Estimates, from a fitted model

ML-estimated enthalpy of formation from the elements [eV/atom]
CuMoO2 -1.45
GeSO4 -1.54
cubic GdLu3 (No. 221) -0.12
Rb3SmCl6 -2.41
EuMg -0.15
OsGa5Co -0.28
TbGa3Pb2 -0.33
Na3InF6 -2.94
RbSrF3 -3.67
Zn2In2FeSeS5 -0.78
SrIr3 -0.21
Nb4Br5 -0.88
Gd2SnSe4 -1.58
Al2Cr6Co3Te3S12 -0.80
LiGaH4 -0.14
Ag0.84Sb0.16 -0.01
Na7Cl3O2 -1.78
Yb3Au -0.51
Sn2P -0.13
Li3WO3N -1.96
Au2MnSn -0.20
Hf3C -0.63
Sr5Co2S4 -1.63
tetragonal BeCrO4 (No. 82) -2.06
ZnTeH2O5 -1.30
CeTeI -1.73
YMnO -2.11
ZrNb2 -0.05
Dy2CoC4 -0.38
monoclinic WMoO6 (No. 14) -2.07
Te0.92Se0.08 -0.02
Y2Cu3O30 -0.53